ML-r2SCAN meta-GGA gives the (110) surface of MgZnSiO4 in P4122 an ionization potential of 6.07 eV.